At the ML-RPBE level, the (110) surface of Te2ZnSi (Fm-3m) shows a ΔE_H (RPBE) of 0.0 eV.
At the ML-RPBE level, the (102) facet of OsIr₂Ni (No. 123) shows a ΔE_C (RPBE) of 1.4 eV.
According to an ML model of the study of adsorption in HSE06+D4 (starting from r2SCAN's structures), the (112̄0) facet of CdGaAsSe (No. 160) has a F* adsorption energy ΔE_ads (hybrid DFT, HSE06+D4) of 0.1 eV.
According to ML-RPBE, the (0001) facet of Bi₇Ru₁₆SbO₄₈ (No. 162) has a HCOO adsorption energy (RPBE) of -0.4 eV.